Estimates, from a fitted model

# ML-estimated Debye temperature θ_D [kelvin]; ML-estimated bulk modulus [GPa]; ML-estimated formation enthalpy [eV/at.]; ML-estimated Young's modulus [GPa]; ML-estimated thermal conductivity λ [W/mK]
Ti3MgSi, 473, 104, -0.39, 160, 10.8
tetragonal manganese iridium rhodium boride (Mn2.15Ir4.7Rh0.3B2) (P4/mbm), 309, 264, -0.35, 270, 11.7
orthorhombic aluminum cobalt selenide (AlCoSe3) (Cmc2_1), 230, 40.7, -0.68, 57, 2.70
Ca2BPt3, 272, 141, -0.8, 150, 31.5
yttrium silver arsenide (YAgAs2), 280, 85, -0.8, 110, 17.6
monoclinic Zr2P3K27N8 (P2_1/m), 223, 21.6, -0.33, 24, 1.21
strontium hafnium cobalt nitride (Sr2HfCoN2), 305, 92, -1.0, 120, 2.80
Fe1.18Rh0.82, 362, 182, -0.13, 180, 49.9
SiPtBi, 247, 118, -0.34, 130, 4.79
thallium iron fluoride (Tl3Fe2F7), 222, 48.1, -2.1, 47, 1.17
Nb0.2B2Mo0.8, 752, 279, -0.47, 480, 46.8
orthorhombic MnB4Mo (Pbam), 799, 241, -0.38, 440, 31.9
Pd(SbO3)2, 465, 167, -1.4, 200, 18.3
intermetallic Ti2Ni2Sn, 376, 153, -0.51, 180, 9.2
ScNi2P2, 460, 151, -1.0, 210, 29.8
thulium yttrium arsenide (Tm0.85Y0.15As), 300, 86, -1.6, 130, 2.84
magnesium platinum germanide (Mg2PtGe3), 324, 89, -0.43, 120, 14.4
gold nitride (AuN3), 161, 16.4, 0.8, 24, 4.59
iridium rhodium selenide (Ir2Rh15Se15), 270, 139, -0.37, 130, 5.1
CaZnAsF, 349, 66, -2.0, 80, 2.66
BiBTe, 164, 33.5, 0.10, 50, 8.3
As5Be2Ce4, 281, 79, -1.2, 110, 2.18
LuCu4Hg, 247, 117, -0.24, 120, 36.5
manganese iridium carbide (Mn2.7Ir0.3C), 462, 182, -0.14, 240, 6.4